Estimates, from a fitted model

Columns: ML-estimated volume per atom [Å³]; ML-estimated Debye temperature [K]; ML-estimated formation energy [eV/atom]
Al₅Cs₈H₁₅: 24.1 171 -0.34
CrH₆AuC₄N₂F₅: 11.65 229 -0.8
Cs7Ga5O2: 35.2 132 -0.66
FeH₄P₈C₄Se₆Br₂: 20.8 184 0.00
B₄Au₂O₉: 10.69 424 -1.8
LaSn6Mo6: 20.1 349 -0.16
CaO2Ta6H4: 11.96 340 -0.8
TbBiGeO5: 13.95 350 -2.4